formula, functional, remark, ideal work of separation (W_sep) [J/m^2]
K(110) on B-terminated aluminium diboride-type VB2(0001), ML-r2SCAN+rVV10, this method failed a lab check, 1.77
Ag(001) on MnP-type NiSi(210), ML-r2SCAN+rVV10, this method failed a lab check, 2.24
Ga(010) on Ti-ended Ti5Si3(0001) (Mn5Si3 structure), ML-r2SCAN+rVV10, this method failed a lab check, 2.73
Sr(111) on Ti-terminated 312 MAX-type Ti3SiC2(0001), ML-r2SCAN+rVV10, this method failed a lab check, 1.96
Rh(001) on Al-terminated 211 MAX-type Ti2AlC(0001), ML-r2SCAN+rVV10, this method failed a lab check, 5.39
K(110) on AlF3(01−12) (rhombohedral trifluoride structure), ML-r2SCAN+rVV10, this method failed a lab check, 0.70
CuPd(110) on Mg-terminated cubic perovskite-type KMgF3(001), ML-r2SCAN+rVV10, this method failed a lab check, 0.60
Mg(0001) on TiO2(001) (brookite type), ML-r2SCAN+rVV10, this method failed a lab check, 1.37
Au(001) on W-ended W2B(001) (CuAl2 structure), ML-r2SCAN+rVV10, this method failed a lab check, 4.06
TiN(001) on ilmenite-type MgTiO3(0001), ML-r2SCAN+rVV10, this method failed a lab check, 0.89
Ir(001) on Si3N4(0001) (β-silicon nitride structure), ML-r2SCAN+rVV10, this method failed a lab check, 2.73
Rh(111) on Sb2O3(100) (valentinite structure), ML-r2SCAN+rVV10, this method failed a lab check, 0.98
Ru(0001) on Ni2Si(101) (Co2Si structure), ML-r2SCAN+rVV10, this method failed a lab check, 4.61
Sb(0001) on rock salt-type TiC(001), ML-r2SCAN+rVV10, this method failed a lab check, 0.61
Cr(110) on C40-type TaSi2(10−11), ML-r2SCAN+rVV10, this method failed a lab check, 3.93
Sb(0001) on molybdite-type MoO3(100), ML-r2SCAN+rVV10, this method failed a lab check, 0.36